These calculated values have been blurred a little, so none is exact

[approximate HSE] hexagonal WS2 [P6_3/mmc], diffusion of sulfur-site nitrogen via sulfur vacancies, bulk 2H, q = +1: migration barrier (within the (0 0 1) plane) = 3.82 eV
[approximate HSE] YF3 [Pnma], Zr migration by the interstitial mechanism, orthorhombic, charge +4 (remark: The lowest form's or the saddle's largest moves, in the smaller cell and then in HSE06, add up to over 0.8 Å, so HSE06's value is less sure): migration barrier (along [0 1 0]) = 1.42 eV
[approximate r²SCAN] Ni, hydrogen hopping between interstitial positions: migration barrier (in all three dimensions) = 0.06 eV
[approximate HSE] orthorhombic HfO2 [Pca2_1], calcium hopping between interstitial positions, polar orthorhombic, q = +2 (remark: r2SCAN's barrier changed by +0.47 eV from the smaller supercell to the larger, so it may not be converged in the cell's size): migration barrier (along [0 0 1]) = 2.41 eV
[approximate r²SCAN] cubic Cu2O [Pn-3m], palladium hopping between interstitial positions, cuprite, q = 0: migration barrier (in all three dimensions) = 0.09 eV
[approximate r²SCAN] cubic Sc2O3 [Ia-3], hafnium hopping between interstitial positions, bixbyite, q = +4 (remark: In r2SCAN another form that isn't compact lies up to 0.1 eV below the one that the barrier counts from): migration barrier (in all three dimensions) = 3.21 eV
[approximate r²SCAN] tetragonal TiO2 [P4_2/mnm], zinc hopping between interstitial positions, rutile, q = +2: migration barrier (along [0 0 1]) = 0.07 eV
[approximate r²SCAN] monoclinic Al2O3 [C2/m], platinum hopping between interstitial positions, θ-phase, q = +2: migration barrier (along [0 1 0]) = 1.4 eV
[approximate HSE] tetragonal ordered In0.5Ga0.5As [P-4m2], phosphorus hopping between interstitial positions, ordered zinc-blende, q = +1: migration barrier (within the (0 0 1) plane) = 0.55 eV
[approximate HSE] cubic Y3Al5O12 [Ia-3d], lanthanum hopping between interstitial positions, garnet, q = +3 (remark: r2SCAN's barrier changed by -0.34 eV from the smaller supercell to the larger, so it may not be converged in the cell's size; In r2SCAN a form with the displaced host atom further from the guest, or the host further rearranged, lies up to 0.4 eV below the lowest compact form): migration barrier (in all three dimensions) = 1.7 eV
[approximate r²SCAN] ZnTe, boron hopping between interstitial positions, q = -1: migration barrier (in all three dimensions) = 0.42 eV
[approximate r²SCAN] Ge [Fd-3m], C migration by the vacancy mechanism, diamond-cubic, on Ge's site, paired with a vacancy of Ge, charge -2: migration barrier (in all three dimensions) = 2.21 eV
[approximate r²SCAN] cubic CaF2 [Fm-3m], lithium hopping between interstitial positions, fluorite-type, q = +1: migration barrier (in all three dimensions) = 0.88 eV
[approximate HSE] cubic C [Fd-3m], lanthanum hopping between interstitial positions, diamond-cubic, q = +3 (remark: In r2SCAN, with 2 unpaired electrons, a form that isn't compact lies up to 1.6 eV below the one that the barrier counts from): migration barrier (in all three dimensions) = 2.35 eV
[approximate r²SCAN] cubic In2O3 [Ia-3], titanium hopping between interstitial positions, bixbyite, q = +4 (remark: In r2SCAN a form with the displaced host atom further from the guest, or the host further rearranged, lies up to 0.2 eV below the lowest compact form): migration barrier (in all three dimensions) = 1.67 eV
[approximate r²SCAN] LiTaO3 [R3c], C migration by the interstitial mechanism, rhombohedral, charge -2 (remark: The lowest form's or the saddle's largest moves, in the smaller cell and then in HSE06, add up to over 0.8 Å, so HSE06's value is less sure): migration barrier (in all three dimensions) = 1.17 eV